{"formula": "monoclinic Sr2Sn3As2O11(31-1) surface", "sg": "C2/m", "xc": "ML-r²SCAN", "position of filled surface states above the valence band edge [eV]": 0.33}